Output of a DFT surrogate for possibly hypothetical materials (not simulated directly).

ML-HSE predicts that GaRh7O12 (space group C2) has a high-frequency relative permittivity of 8.1.
ML-r²SCAN predicts that Ca2BiO3 (space group #4) has a modulus of rigidity of 33.2 GPa.
ML-r²SCAN+rVV10 gives CrSc3S6 (space group P21/m) an estimated bandgap of 0.89 eV.
ML-r²SCAN+rVV10 with HSE06 band edges gives the Mo(110)/ZnGa2O4(001) interface an n-SBH of 0.58 eV.
ML-r²SCAN predicts that pyrochlore Ca2Ta2O7 (remark: without LO-TO splitting) has a highest Γ-point phonon frequency of 910 cm-1.
ML-r²SCAN predicts that Ti2IrZn (space group #47) has a modulus of rigidity of 66 GPa.
ML-r²SCAN gives a (101)-oriented surface of Y8Fe4Ge3 (space group #58) a surface energy of 1.17 J m-2.
ML-r²SCAN predicts that Ag2ZnSiSe4 (space group Cmcm) (remark: without LO-TO splitting) has a highest Γ-point phonon frequency of 429 cm-1.
ML-r²SCAN predicts that Au alloyed with Be (T = 650 K) has a grain boundary segregation free energy of -0.52 eV.
ML-r²SCAN+rVV10 with HSE06 band edges predicts that the HfO2(001) [P42/nmc]/BaSe3(100) [P-421m] interface has a valence-band offset (HfO2 minus BaSe3) of -2.90 eV.
ML-r²SCAN+rVV10 gives a (10-3)-oriented surface of PbV2O7 (space group #4) a surface energy of 0.64 J m-2.
ML-r²SCAN predicts that a (11-2)-oriented surface of HgScO2 (space group #10) has an ionization potential (IP) of 5.82 eV.
ML-r²SCAN+rVV10 gives La7Nb3W4O30 (space group #146) a bulk modulus B of 124 GPa.
ML-r²SCAN+rVV10 predicts that glassy Al19.8Si11.7Zr5.1O63.4 (remark: a learned potential made the glass) has a mass density ρ_m of 3.20 g/cc.
an ML model of a dielectric-dependent hybrid + spin-orbit coupling predicts that the KTaO3/Ba0.5Ca0.5Sn0.75Ti0.25O3 interface on a (001) KTaO3 substrate (remark: this method failed a lab check) has a valence-band offset (KTaO3 minus Ba0.5Ca0.5Sn0.75Ti0.25O3) of 0.24 eV.
ML-r²SCAN+rVV10 predicts that CuP4N10H10Br2 (space group #2) has a modulus of rigidity of 12.6 GPa.